Estimated by a model fitted to DFT

* wurtzite AlN (P63mc), Ge on Al's site next to interstitial C: ML-HSE06 pairing energy (Ge_Al′ + C_i′′ → (Ge_Al–C_i)′′′, energy released on pairing) 0.55 eV